Surrogate-model predictions

crystal  method  remark  interfacial work of separation [J/m^2]
Au(001) on ZrO2(001) (tetragonal zirconia structure)  surrogate r²SCAN+rVV10  this method failed a lab check: a work of adhesion's change between two substrates  0.6
ScGe(010)/KN3(001)  surrogate r²SCAN+rVV10  this method failed a lab check: work of separation  0.7
AlF3(10-14)/hexagonal BN(0001)  surrogate r²SCAN+rVV10  -  0.2
RuSb2(010)/SnO2(101)  surrogate r²SCAN+rVV10  -  1
I4/mcm CuAl2(101) on R-3m PdCoO2(01-15)  surrogate r²SCAN+rVV10  -  3.5
ZrAl3(001)/ScRh3(111)  surrogate r²SCAN+rVV10  -  4.3
WTe2(001)/Cd(10-10)  surrogate r²SCAN+rVV10  -  0.5
SrAgP(0001)/CdCl2(0001)  surrogate r²SCAN+rVV10  -  0.6
Al(111) on RhSi(110) (FeSi structure)  surrogate r²SCAN+rVV10  this method has passed no lab check, and failed one on pairs that react  2.3
Cu3Sn(100)/Mo5Si3(110)  surrogate r²SCAN+rVV10  -  3.1
P63/mmc Pm(0001) on P6/mmm NdGa2(10-11)  surrogate r²SCAN+rVV10  -  2.3
P42/mnm V8N(100) on R-3m RbDyO2(0001)  surrogate r²SCAN+rVV10  this method failed a lab check: work of separation  0.5